ML estimates for possibly hypothetical materials (not first-principles results):

According to ML-r2SCAN+SOC, Sr$_{2}$HOAt [C2/m, no. 12] has a r2SCAN+SOC band gap of 3.37 eV.
At the ML-r²SCAN level, the Sc-Ir-Ga compound ScIr$_{2}$Ga$_{3}$ [Cmcm, no. 63] shows an elastic stiffness constant C$_{33}$ of 274 GPa.
According to ML-r²SCAN, Sr$_{5}$Al$_{9}$As$_{4}$Pd$_{14}$ [I$\bar{4}$m2, no. 119] has an electrical resistivity times electron MFP of 27.3 ×10⁻¹⁶ Ω m².
At the ML-r²SCAN level, Sc$_{2}$B$_{4}$N [Immm, no. 71] shows a DOS at E$_{F}$ of 0.199 per eV per atom.